Estimates, from a fitted model

For each compound: ML-estimated formation enthalpy [eV/atom]; ML-estimated atomic volume [Å³]; ML-estimated coefficient of linear thermal expansion [10⁻⁶ K⁻¹]; ML-estimated total thermal conductivity [W/(m K)]; ML-estimated melting point [K]
SrB | -0.22, 26, 14.0, 11.9, 1584
Sr3Bi2O6 | -2.27, 17.7, 14.2, 1.58, 1534
Ti0.53Ge0.47O2 | -2.63, 10.1, 7.0, 4.96, 1579
FeSH [P21/c] | -0.35, 12.5, 17.6, 4.95, 911
CLLB (Cs2LiLaBr6) | -2.19, 36, 36.9, 0.466, 958
CsH2F3 | -2.17, 16.4, 35.3, 1.00, 353
Ho7O3 | -1.93, 20, 11.6, 4.36, 2036
Rb2Pb3F8 | -2.51, 18.8, 27.2, 0.74, 902
BaB2Br8 [Pbca] | -1.21, 31, 30.5, 0.58, 481
Na7C2N5 | -0.46, 14.6, 27.2, 3.99, 991
LaCoCs2O4 | -2.17, 20, 16.9, 1.41, 1403
Ag8SnTe6 | -0.17, 26, 19.4, 0.268, 1014
HgTeO4 | -0.90, 13.2, 8.8, 4.00, 1049
NaGa2F12 | -1.97, 13.1, 26.4, 2.16, 461
ZnCdSi | 0.00, 19.2, 15.7, 13.3, 837
MgMn2 | 0.00, 15.2, 17.4, 10.8, 1362
Hg3Pr [P6_3/mmc] | -0.48, 24, 21.4, 14.5, 1053
TiPd5 [P6/mmm] | -0.41, 14.7, 11.4, 31.7, 1620
In7Rh3 | -0.41, 20, 13.5, 22.1, 1175
Li3CrN3 | -0.66, 10.5, 17.9, 4.79, 1179
SiPd3 | -0.62, 14.0, 12.9, 10.1, 1529
Ag5Al3F14 | -2.63, 12.7, 17.6, 1.40, 887
Ca3Be2O5 | -3.22, 11.7, 10.6, 6.4, 2021
AuSBr | -0.11, 26, 27.1, 1.06, 538
CuNi5 | -0.03, 11.0, 13.3, 150, 1535
Ba2P6O11 | -2.55, 15.5, 17.5, 2.68, 1013
Br4Re | -0.47, 29, 29.1, 1.33, 582
TeSm2 | -1.16, 30, 13.9, 6.0, 1938
NaMg13 | 0.01, 24, 25.9, 64, 797
K3BeTeBiS3 | -1.03, 29, 26.1, 0.64, 1026
NaH2AsO3 | -1.39, 12.1, 28.1, 1.56, 605
Ge2O6Pt | -1.48, 10.0, 6.1, 17.5, 1476